YMnAsO6 (P312) was studied in ML-hybrid DFT (HSE06), where its estimated bandgap energy equals 4.3 eV.
Within ML-hybrid DFT (HSE06), Cd2ScTaO6 (P21/m) is found to have an estimated bandgap energy of 3.9 eV.
Within ML-hybrid DFT (HSE06), KAgThBr6 (P-31c) is found to have an estimated bandgap energy of 4.6 eV.
Sr3ZnCd2Te3Se3 (Pmm2) was studied in ML-hybrid DFT (HSE06), where its estimated bandgap energy equals 1.9 eV.
Within ML-hybrid DFT (HSE06), Sr3Ga5BN8 (C2/c) is found to have an estimated bandgap energy of 3.1 eV.
Within ML-hybrid DFT (HSE06), YTi2TaO8 (C2/m) is found to have an estimated bandgap energy of 4.0 eV.
Within ML-hybrid DFT (HSE06), Ca3Mg2As2S2 (P21/m) is found to have an estimated bandgap energy of 2.0 eV.
Within ML-HSE06+D3, MgSnI2Br2 (R-3m) is found to have an estimated bandgap energy of 2.6 eV.
Within ML-hybrid DFT (HSE06), Ge12H10ClIN2 (P-1) is found to have an estimated bandgap energy of 1.8 eV.
Within ML-hybrid DFT (HSE06), KCuTiSe3 (Pnma) is found to have an estimated bandgap energy of 0.7 eV.
PaCoGe (F-43m) was studied in ML-hybrid DFT (HSE06), where its estimated bandgap energy equals 0.8 eV.
Li4Y3SbS8 (R-3m) was studied in ML-hybrid DFT (HSE06), where its estimated bandgap energy equals 2.3 eV.
Within ML-hybrid DFT (HSE06), Ga5Al3F22 (P1) is found to have an estimated bandgap energy of 5.9 eV.
NaV3O7 (Pmmn) was studied in ML-hybrid DFT (HSE06), where its estimated bandgap energy equals 2.5 eV.
Y8PdPt3Au12 (Pmm2) was studied in ML-hybrid DFT (HSE06), where its estimated bandgap energy equals 0.0 eV.
Within ML-hybrid DFT (HSE06), CaCo2Mg2 (P63/mmc) is found to have an estimated bandgap energy of 0.0 eV.
K2TiSi2O7 (P-421m) was studied in ML-hybrid DFT (HSE06), where its estimated bandgap energy equals 6.0 eV.
Within ML-HSE06+D3, Ca4Ga7O4N7HF (Pmn21) is found to have an estimated bandgap energy of 3.4 eV.
Na6MgHg8B8P16 (P1) was studied in an ML model of an optimally tuned hybrid with spin-orbit coupling, where its estimated bandgap energy equals 1.5 eV.
C14H15ClN2OPd (P-1) was studied in ML-hybrid DFT (HSE06), where its estimated bandgap energy equals 3.7 eV.
AgGeP (I4/mmm) was studied in ML-hybrid DFT (HSE06), where its estimated bandgap energy equals 0.0 eV.
CaTh3MgTe3Se5 (P63mc) was studied in ML-G0W0 with spin-orbit coupling, where its estimated bandgap energy equals 2.5 eV.
Within ML-GW (G₀W₀@r²SCAN), Al2Ge2O7 (C2/m) is found to have an estimated bandgap energy of 6.9 eV.
Ba2In2O5 (Pmm2) was studied in ML-hybrid DFT (HSE06), where its estimated bandgap energy equals 1.8 eV.
Within ML-hybrid DFT (HSE06), Hf2AgSe3I9 (C2) is found to have an estimated bandgap energy of 2.2 eV.
Ba2AgAs2 (C2/m) was studied in ML-hybrid DFT (HSE06), where its estimated bandgap energy equals 0.1 eV.
Within ML-hybrid DFT (HSE06), Na2BaCdI6 (R3) is found to have an estimated bandgap energy of 3.6 eV.
Rb3Rh2I9 (P63/mmc) was studied in ML-GW (G₀W₀@r²SCAN), where its estimated bandgap energy equals 2.1 eV.
KCuF6 (R-3) was studied in ML-hybrid DFT (HSE06), where its estimated bandgap energy equals 3.3 eV.
Within ML-hybrid DFT (HSE06), Sn2As4F15 (C2/c) is found to have an estimated bandgap energy of 4.7 eV.
Cs5Ce2F12 (P-4m2) was studied in ML-hybrid DFT (HSE06), where its estimated bandgap energy equals 0.0 eV.
Within ML-DD-RSH-CAM with spin-orbit coupling, BaGaBO4 (C2) is found to have an estimated bandgap energy of 7.7 eV.